Estimates, from a fitted model

Columns: ML-estimated static dielectric constant; ML-estimated thermal conductivity [W/(cm K)]
CoMnNd₂O₆ 17.8 0.026
NdCa₄B₃S₁₀ 11.2 0.012
Fe₂PO₇H₃ 10.3 0.040
DyH₅Ge₂O₈ 7.8 0.022
YbBaHF₄ 9.5 0.013
V₂MgZrO₈ 12.5 0.036
K₀.₀₆Rb₀.₉₄Cl 4.90 0.019
Mo₂P₂O₉ 7.5 0.08
NbSmSr₂O₆ 30.4 0.020
SrSiSnO5 14.5 0.030
Mn3I2Br4 6.7 0.014
Na1.8Ag0.2WO4 7.9 0.014
PbNa₃KO₄ 8.8 0.018
NiVNa₉B₄O₁₄ 8.3 0.018
SrTi₂MgO₆ 223 0.040
Zn₂EuCl₅ 6.7 0.010